Approximate values from a learned model for materials that may not exist (not first-principles results):

[ML-DFT-r2SCAN] (213̄0)-oriented Zr₆Mo surface (#148): E_vac − E_F = 3.48 eV
[ML-DFT-r2SCAN] (211)-oriented NaBaFeWO₆ surface (#131): surface energy γ = 0.97 J/m^2
[ML-RPBE] (112̄3)-oriented CeAg₃Te₃ surface (#148): energy of adsorption of CO (GGA-RPBE) = -0.35 eV
[ML-DFT-r2SCAN] ZrTa₂Tl (#129): ΔH_f = 0.03 eV per atom
[an ML model of the study of adsorption in HSE06 (starting from r²SCAN's structures)] (110)-oriented SrNiCO₄ surface (#95): ΔE_H* (HSE06) = -0.04 eV
[ML-r²SCAN+rVV10 with HSE06 band edges] WMoTe₂Se₂ (#187), Mo-site Mn (MnMo), in the growth that favours it most (remark: further charges may be stable): formation energy (E_F = E_g/2) = 1.22 eV
[ML-r²SCAN+rVV10] K₂HgTeS (#11): hole eff. mass = 0.66 m0
[ML-r²SCAN+rVV10 with HSE06 band edges] TiN (100) [Fm3̄m]/PbZrO₃ (011) [Pbam] stack, fit 2 (remark: this method failed a lab check): Schottky barrier to the conduction band = 0.43 eV
[ML-DFT-r2SCAN] Sc8Fe2PdPt (P-4m2): bulk modulus B_0 = 79 GPa
[ML-DFT-HSE06] CaLa₄ON₄ (#87): estimated E_gap = 1.19 eV
[ML-DFT-r2SCAN] Ba₃Au₄Si₄ (#12): bulk modulus B_0 = 66 GPa
[ML-r²SCAN+rVV10] film of Ir (111) on KCl (110) (remark: this method failed a lab check): interface separation energy = 0.52 J/m^2